{"formula": "Hf in Ti at 750 K", "xc": "ML-r2SCAN meta-GGA", "ΔG_seg at grain boundaries [eV]": -0.1}
{"formula": "Y solute in W at 600 K", "xc": "ML-r2SCAN meta-GGA", "ΔG_seg at grain boundaries [eV]": -1.9}
{"formula": "Zr in Au at 600 K", "xc": "ML-r2SCAN meta-GGA", "ΔG_seg at grain boundaries [eV]": -0.2}
{"formula": "Zr in Ru at 600 K", "xc": "ML-r2SCAN meta-GGA", "ΔG_seg at grain boundaries [eV]": -0.6}
{"formula": "C in Rh at 600 K", "xc": "ML-r2SCAN meta-GGA", "ΔG_seg at grain boundaries [eV]": -0.8}
{"formula": "N solute in Ta at 500 K", "xc": "ML-r2SCAN meta-GGA", "ΔG_seg at grain boundaries [eV]": -1.3}
{"formula": "Ni solute in Mo at 850 K", "xc": "ML-r2SCAN meta-GGA", "ΔG_seg at grain boundaries [eV]": -1.2}
{"formula": "Zr solute in Ir at 400 K", "xc": "ML-r2SCAN meta-GGA", "ΔG_seg at grain boundaries [eV]": -0.8}
{"formula": "Hg solute in Cu at 600 K", "xc": "ML-r2SCAN meta-GGA", "ΔG_seg at grain boundaries [eV]": -0.5}
{"formula": "La in Al at 500 K", "xc": "ML-r2SCAN meta-GGA", "ΔG_seg at grain boundaries [eV]": -1.8}
{"formula": "As in Ti at 750 K", "xc": "ML-r2SCAN meta-GGA", "ΔG_seg at grain boundaries [eV]": -0.5}
{"formula": "I solute in hcp Co at 800 K", "xc": "ML-r2SCAN meta-GGA", "ΔG_seg at grain boundaries [eV]": -1.1}
{"formula": "Ge in Pd at 400 K", "xc": "ML-r2SCAN meta-GGA", "ΔG_seg at grain boundaries [eV]": -0.6}
{"formula": "Be in Al at 550 K", "xc": "ML-r2SCAN meta-GGA", "ΔG_seg at grain boundaries [eV]": -0.4}
{"formula": "Rh in Pd at 400 K", "xc": "ML-r2SCAN meta-GGA", "ΔG_seg at grain boundaries [eV]": -0.1}
{"formula": "S in Al at 450 K", "xc": "ML-r2SCAN meta-GGA", "ΔG_seg at grain boundaries [eV]": -1.1}